Rough figures, taken from calculations and perturbed at random

We ran approximate HSE06 on one C atom in place of a host N atom and C on the N sublattice side by side in orthorhombic Si2N2O and found that its depth of the -1/-2 level below the CBM is 3.08 eV.
We ran approximate HSE06 on an extra C atom between lattice sites in the first coordination shell of an interstitial C atom in silicon and found that its energy of the 0/-1 transition below the conduction band bottom is 0.25 eV.
When a complex of As substituting for N and Cd at a Ga site in wurtzite GaN is calculated with approximate HSE06 (remark: As_N–Cd_Ga(+3) can rearrange into a lower defect; As_N–Cd_Ga can rearrange into a lower defect), the depth of the +3/+1 level below the CBM is 3.22 eV.
We ran approximate HSE06 on Ti on the Al sublattice adjacent to the Ge_Al substitutional defect in α-Al2O3 and found that its distance of the -1/-2 level below the conduction band is 1.53 eV.
When a vacancy of Si next to interstitial F in 4H-SiC is calculated with approximate HSE06 (remark: v_Si–F_i can rearrange into a lower defect), the -1/-2 transition level relative to the CBM (downward) is 0.8 eV.
When the Cl_O substitutional defect and an extra H atom between lattice sites side by side in baddeleyite (ZrO2) is calculated with approximate HSE06, the depth of the +2/0 level below the CBM is 1.12 eV.